Surrogate-model predictions

ML-r2SCAN gives W_i in the +1 charge state in HfO2 (monoclinic) a rate-limiting migration barrier of 2.97 eV.
ML-r2SCAN gives the Ta interstitial, q = +5 in SnO (P4/nmm) (tetragonal) a migration barrier of 1.44 eV.
estimated r2SCAN gives Mo-site Te with an adjacent Mo vacancy in Mo (Im-3m) (bcc) a migration energy of 1.74 eV.
ML-estimated r2SCAN predicts that the interstitial Sb atom with charge +5 in GeO2 (P42/mnm) (rutile) has a migration barrier of 1.96 eV.
ML-predicted r2SCAN predicts that F_Ta with a neighbouring V_Ta in rock-salt TaC has a migration energy of 4.72 eV.
ML-estimated r2SCAN predicts that S interstitial carrying total charge 0 in CaF2 (fluorite-type) has a diffusion barrier of 0.76 eV.
surrogate r2SCAN predicts that S(O) diffusing via V(O), q = 0 in Y3Al5O12 (Ia-3d) (garnet) has an activation energy for migration of 3.66 eV.
ML-r2SCAN gives the +3 state of diffusing Co interstitials in silicon a diffusion barrier of 0.98 eV.
estimated HSE06 gives interstitially diffusing Zr, q = +2 in LaAlO3 (rhombohedral) a migration energy of 1.85 eV.
ML-r2SCAN gives Ge substituting C and migrating via a C vacancy in TiC (Fm-3m) (rock-salt) a migration barrier of 4.59 eV.
estimated r2SCAN gives mobile interstitial Re in charge state +2 in Sc2O3 (bixbyite) a kinetic barrier to long-range diffusion of 2.08 eV.
surrogate r2SCAN gives interstitial Fe atoms with charge +3 in tetragonal ZrO2 a migration barrier of 2.3 eV.
estimated r2SCAN gives F in interstitial configuration in the +1 charge state in TiO2 (rutile) a hopping barrier for long-range diffusion of 1.58 eV.
surrogate r2SCAN gives vacancy-assisted S on C sites (with V_C) in charge state 0 in 4H-SiC a rate-limiting migration barrier of 3.74 eV.
estimated r2SCAN predicts that interstitially diffusing W carrying total charge +1 in YOF (R-3m) (rhombohedral) has a diffusion barrier of 1.99 eV.
ML-r2SCAN meta-GGA gives diffusion of interstitial vanadium in zinc-blende cadmium telluride (F-43m, No. 216) (neutral) a migration barrier of 0.76 eV.
surrogate r2SCAN gives I on interstitial sites in charge state +3 in ZnO (P63mc) (wurtzite) a rate-limiting migration barrier of 1.08 eV.
ML-estimated r2SCAN predicts that Mn interstitial in the +3 charge state in germanium has an energy barrier for diffusion (excluding formation) of 0.67 eV.
ML-estimated HSE06 predicts that the interstitial Br atom in charge state -1 in zinc-blende BAs has a migration energy of 1.79 eV.
ML-r2SCAN predicts that As_O bound to a nearest-neighbour O vacancy in charge state +1 in SiO2 (α-quartz) has a migration barrier of 4.05 eV.
ML-estimated r2SCAN gives lanthanum migration by the interstitial mechanism in AlAs (F-43m) (zinc-blende, charge +1) a long-range migration barrier of 1.56 eV.
ML-estimated r2SCAN predicts that the Lu_Ga-V_Ga pair in charge state -3 in GaAs (F-43m) (zinc-blende) has a hopping barrier for long-range diffusion of 2.22 eV.
ML-predicted r2SCAN predicts that interstitial S diffusion in ZnSe (F-43m) (zinc-blende, charge -2) has a diffusion barrier of 0.97 eV.
ML-predicted r2SCAN predicts that Ni substituting Zn and migrating via a Zn vacancy carrying total charge -2 in ZnS (F-43m) (zinc-blende) has a migration energy of 1.32 eV.